Machine-learning estimates, not calculations

ML-estimated r2SCAN+rVV10 run on R-3m Sb(0001) on P63/mmc MoTe2(0001) (remark: this method failed a lab check: work of separation) finished: work per unit area to separate the interface into two free surfaces = 0.28 J/m^2